Task: estimate the ML-HSE06 + spin-orbit coupling result for the Si0.4375Ge0.5625/Si0.78125Ge0.21875 interface on Si(001) (remark: this method failed a lab check).
Answer: hole barrier from the first layer into the second 0.36 eV

Q: What does ML-HSE06 + spin-orbit coupling give for the GaAs0.4375Sb0.5625/InAs0.4375P0.5625 interface on InAs(001) (remark: this method failed a lab check)?
A: The hole barrier from the first layer into the second is 0.61 eV.

Q: What does ML-HSE06 + spin-orbit coupling give for the Si0.09375Ge0.90625/In0.375Al0.625As0.75P0.25 interface on GaP(110) (remark: this method failed a lab check)?
A: The hole barrier from the first layer into the second is 0.83 eV.

Q: What does ML-HSE06 + spin-orbit coupling give for the Mg0.25Cd0.75S/In0.5625Al0.125Ga0.3125P interface on Ge(110) (remark: this method failed a lab check)?
A: The hole barrier from the first layer into the second is -1.10 eV.

Task: estimate the ML-HSE06 + spin-orbit coupling result for Si0.0625Ge0.9375/Ge on Ge(001) (remark: this method failed a lab check).
Answer: hole barrier from the first layer into the second -0.04 eV

Q: What does ML-HSE06 + spin-orbit coupling give for the Si0.125Ge0.875/gallium arsenide interface on GaAs(001) (remark: this method failed a lab check)?
A: The hole barrier from the first layer into the second is 0.48 eV.

Q: What does ML-HSE06 + spin-orbit coupling give for the In0.1875Ga0.8125P/Al0.0625Ga0.9375As interface on In0.25Al0.75P(001) (remark: this method failed a lab check)?
A: The hole barrier from the first layer into the second is -0.49 eV.

Task: estimate the ML-HSE06 + spin-orbit coupling result for the zinc sulfide/Zn0.625Cd0.375S interface on GaAs(001) (remark: this method failed a lab check).
Answer: hole barrier from the first layer into the second 0.13 eV

Q: What does ML-HSE06 + spin-orbit coupling give for the Cd0.0625Mg0.9375S/Al0.0625Ga0.9375As0.625Sb0.375 interface on GaAs(001) (remark: this method failed a lab check)?
A: The hole barrier from the first layer into the second is -2.49 eV.

Q: What does ML-HSE06 + spin-orbit coupling give for ZnTe/In0.625Ga0.375As0.5625Sb0.4375 on InAs(001) (remark: this method failed a lab check)?
A: The hole barrier from the first layer into the second is -0.44 eV.

Task: estimate the ML-HSE06 + spin-orbit coupling result for the GaAs0.875P0.125/GaAs0.3125P0.1875Sb0.5 interface on GaP(110) (remark: this method failed a lab check).
Answer: hole barrier from the first layer into the second -0.69 eV

Task: estimate the ML-HSE06 + spin-orbit coupling result for the GaAs0.25Sb0.75/InAs0.375P0.625 interface on InP(001) (remark: this method failed a lab check).
Answer: hole barrier from the first layer into the second 0.82 eV

Task: estimate the ML-HSE06 + spin-orbit coupling result for the AlAs0.625Sb0.375/In0.6875Al0.3125As0.625P0.375 interface on GaAs0.9375Sb0.0625(001) (remark: this method failed a lab check).
Answer: hole barrier from the first layer into the second 0.27 eV

Task: estimate the ML-HSE06 + spin-orbit coupling result for the germanium/Si0.1875Ge0.75Sn0.0625 interface on GaAs(110) (remark: this method failed a lab check).
Answer: hole barrier from the first layer into the second 0.04 eV

Q: What does ML-HSE06 + spin-orbit coupling give for InAs0.8125Sb0.1875/Hg0.25Zn0.75S on GaSb(110) (remark: this method failed a lab check)?
A: The hole barrier from the first layer into the second is 0.86 eV.

Q: What does ML-HSE06 + spin-orbit coupling give for the Cd0.3125Mg0.6875S/Si0.4375Ge0.5625 interface on Si0.40625Ge0.59375(001) (remark: this method failed a lab check)?
A: The hole barrier from the first layer into the second is -2.14 eV.